According to ML-HSE06, La on Ag's site in YAgTe2 in P-421m (remark: further charges may be stable) has an ε(+/0) − Ev of 1.35 eV. At the ML-r²SCAN level, CaGdTl2 in P4/mmm shows an incompressibility of 46.1 GPa. At the ML-RPBE level, the (021) surface of LiBa2ScO4 in Cmmm shows a RPBE-calculated hydrogen adsorption energy ΔE_H* of 0.35 eV. At the ML-r²SCAN+rVV10 level, a-Si0.65K0.35Ox (remark: a learned potential made the glass) shows a mass density (ρ) of 2.28 g/cm^3. According to ML-r²SCAN and r²SCAN+rVV10, Pd3AgCuBa3Cl24 in P-1 has a clamped-ion dielectric permittivity ε(∞) of 5.32. At the ML-r²SCAN level, amorphous Ti72Se28 oxide (remark: a learned potential made the glass) shows a formation energy of -2.39 eV/atom. At the ML-r²SCAN level, amorphous silicon germanium oxynitride (Si0.83Ge0.17O1.53N0.313) (remark: a learned potential made the glass) shows a static dielectric constant of 4.86. According to ML-r²SCAN, LiKS in P63/mmc has a shear modulus μ of 21.1 GPa. At the ML-r²SCAN level, Cu2Fe6GaAl7 in R-3m shows a shear modulus μ of 75 GPa. At the ML-r²SCAN+rVV10 level, Pnma YAlO3(001) on P-3m1 La2O2S(0001) (remark: this method failed a lab check) shows a work per unit area to separate the interface into two free surfaces of 1.69 J/m². At the ML-r²SCAN level, the (20-1) surface of Si3O in C2/m shows an electron work function of 4.95 eV. According to ML-r²SCAN, the dilute limit of Ru doping in In (indium) in I4/mmm has a heat of solution ΔH_sol from the pure element of 1.27 eV. At the ML-r²SCAN level, the (115) facet of Au15Mn4Zr in P4/mmm shows a N adsorption energy (r2SCAN) of 0.03 eV. At the ML-HSEsol level, Ca7HgMg24O32 in P-42m shows an enthalpy of formation of -2.78 eV/atom. At the ML-r²SCAN+rVV10 with HSE06 band edges level, monolayer MoS2 on NiAl(110) (remark: this method failed a lab check) shows an electron Schottky barrier of 0.61 eV. At the ML-r²SCAN+rVV10 level, Bi2CdCaK2 in Ibam shows a CBM effective mass of 0.125 m0. According to ML-r²SCAN+rVV10, the (111) facet of antifluorite sodium telluride (from the bulk band edges) has a VBM depth below vacuum of 4.30 eV. At the ML-HSE06 level, the (10-11) facet of GaSrAgF6 in P-31c (from the bulk band edges) shows a VBM depth below vacuum of 7.56 eV. According to ML-r²SCAN+rVV10, C4H7NO6P2Ru2 in P-1 has a CBM effective mass of 8.3 m0. According to ML-HSE06, Be4GeSiSe4 in R3m has an estimated Eg of 1.57 eV. At the ML-r²SCAN+rVV10 level, a-Ge–P–Se–S (10 at.% Ge, 3 at.% P, 60 at.% Se and 27 at.% S) (remark: a learned potential made the glass) shows a formation energy of 0.00 eV/atom. According to ML-r²SCAN+rVV10 with HSE06 band edges, a film of tetragonal HfH2 (101) on hexagonal MoSe2 (0001) (remark: this method failed a lab check) has an electron Schottky barrier of 0.41 eV. At the ML-r²SCAN+rVV10 level, Pca21 ZrO2(110) on P21/c Bi2O3(10-1) (remark: this method failed a lab check) shows a work per unit area to separate the interface into two free surfaces of 1.35 J/m². At the ML-r²SCAN+rVV10 level, amorphous Al68Si29Ti3 oxide (remark: a learned potential made the glass) shows a formation energy of -3.12 eV/atom. At the ML-HSE06 level, RbCoF4 in Cmmm shows an estimated Eg of 4.09 eV. According to ML-r²SCAN+rVV10 with HSE06 band edges, Pm-3m YPt3(111) on I41/a ZrGeO4(001) (remark: this method failed a lab check) has an electron Schottky barrier of 1.64 eV. At the ML-r²SCAN level, Sc2SiTe in R-3m shows an estimated Eg of 0.00 eV. According to an ML model of a dielectric-dependent hybrid + spin-orbit coupling, the β-In0.25Ga1.75O3/β-Al1.5In0.5O3 interface, (−201) orientation, at the in-plane lattice constant of β-Al0.25In0.25Ga1.5O3 (remark: this method failed a lab check) has a VBM of the first layer relative to the second layer of 0.22 eV. At the ML-HSE06 level, the (331) facet of PtScSb in F-43m (from the bulk band edges) shows a VBM depth below vacuum of 3.96 eV. At the ML-r²SCAN+rVV10 with HSE06 band edges level, the triclinic HfZrO4 (110) [baddeleyite (110)]/hexagonal WSe2 (0001) heterojunction shows a VBM of the film relative to the substrate of -1.62 eV. At the ML-r²SCAN level, ZnAg2Y in Fm-3m (remark: without LO-TO splitting) shows a highest Γ-point phonon frequency of 160 cm⁻¹. At the ML-r²SCAN level, ZrO2 with a largely disordered CdZr overlayer, with 7 interfacial O atoms per nm² (remark: a learned potential made the glass) shows an unrelaxed work of separation of 3.79 J/m².